Ge0.13As0.26Se0.12S0.49 glass
functional: an ML model of a learned potential
density: 3.08 g/cm³

Te0.09Se0.91 glass
functional: an ML model of a learned potential
density: 4.26 g/cm³